# Approximate values from a learned model for real and hypothetical materials (not first-principles results)

Calculations on trigonal NaYTc3O8 (P3m1) with ML-r2SCAN+U and HSE06 yield a maximum longitudinal piezoelectric voltage coefficient g33* of 13 mV m/N.

Calculations on La3Sc5O12 (I212121) with ML-r2SCAN and HSE06 yield a maximum longitudinal piezoelectric voltage coefficient g33* of 6 mV m/N.

With ML-r2SCAN+rVV10 and r2SCAN, we obtain for orthorhombic Ca2MgP2 (Cmc2_1) a maximum longitudinal piezoelectric voltage coefficient g33* of 74 mV m/N.

With ML-r²SCAN, we obtain for tetragonal MgZnGe2Sb4 (I-4) a maximum longitudinal piezoelectric voltage coefficient g33* of 5 mV m/N.

With ML-r²SCAN, we obtain for rhombohedral GaSbO3 (R3m) a maximum longitudinal piezoelectric voltage coefficient g33* of 197 mV m/N.

With ML-r2SCAN and HSE06, we obtain for hexagonal HoTa7O19 (P-6c2) a maximum longitudinal piezoelectric voltage coefficient g33* of 3 mV m/N.

Calculations on CaI2 (P-62m) with ML-r2SCAN+rVV10 and r2SCAN yield a maximum longitudinal piezoelectric voltage coefficient g33* of 115 mV m/N.

With ML-r²SCAN, we obtain for triclinic K2PbTe2 (P1) a maximum longitudinal piezoelectric voltage coefficient g33* of 215 mV m/N.

With ML-r2SCAN+rVV10 and r2SCAN, we obtain for tetragonal Ag2BeSnTe4 (I-4) a maximum longitudinal piezoelectric voltage coefficient g33* of 19 mV m/N.

With ML-r2SCAN+rVV10 and r2SCAN, we obtain for triclinic Mg2CdCu6Sn3Te12 (P1) a maximum longitudinal piezoelectric voltage coefficient g33* of 10 mV m/N.

With ML-r2SCAN+rVV10 and r2SCAN, we obtain for trigonal CaZnSeS (P3m1) a maximum longitudinal piezoelectric voltage coefficient g33* of 165 mV m/N.

With ML-r²SCAN, we obtain for tetragonal CdCoTe2As4 (I-4) a maximum longitudinal piezoelectric voltage coefficient g33* of 15 mV m/N.

With ML-r²SCAN, we obtain for Ca4P6N12Te (I-43m) a maximum longitudinal piezoelectric voltage coefficient g33* of 80 mV m/N.

With ML-r²SCAN, we obtain for orthorhombic Sr2GaAlO5 (Ima2) a maximum longitudinal piezoelectric voltage coefficient g33* of 42 mV m/N.

With ML-r²SCAN, we obtain for tetragonal Cu2MgSnSe4 (copper magnesium tin selenide) (I-42m) a maximum longitudinal piezoelectric voltage coefficient g33* of 18 mV m/N.

With ML-r²SCAN, we obtain for triclinic Ag8Ga7SbSe8S8 (P1) a maximum longitudinal piezoelectric voltage coefficient g33* of 68 mV m/N.